## LaGa$_x$Sc$_{1-x}$O$_3$ (x = 0.75)/BaTi$_x$Ge$_{1-x}$O$_3$ (x = 0.5) heterostructure (substrate: K$_{0.5}$Ag$_{0.5}$TaO$_3$(001))
an ML model of a dielectric-dependent hybrid + spin-orbit coupling results
remark: this method failed a lab check
E$_c$(BaTi$_{0.5}$Ge$_{0.5}$O$_3$) - E$_c$(LaGa$_{0.75}$Sc$_{0.25}$O$_3$): -1.96 eV